Surrogate-model predictions

tungstenite (WS2) in P63/mmc, single Lu atom replacing W directly beside one Li atom in an interstitial position | ML-predicted HSE06 | energy gain upon Lu_W(-1) + Li_i(+1) → Lu_W–Li_i(0): 0.48 eV
4H-SiC in P63mc, As_C-B_Si complex | ML-HSE06 | charge-conserving binding energy for As_C(+1) + B_Si(-1) → As_C–B_Si(0): 1.58 eV
rutile GeO₂, Si-on-Ge substitution paired with an interstitial vanadium atom | ML-HSE06 hybrid DFT | binding energy Eb ((Si_Ge–vanadiumᵢ)× formed from Si_Ge× + vanadiumᵢ×, positive if bound): 0.22 eV
molybdenite (MoS2) in P63/mmc, substitutional aluminum on the molybdenum sublattice paired with nitrogen substituting for sulfur | ML-estimated HSE06 | E_B (neutral): 0.43 eV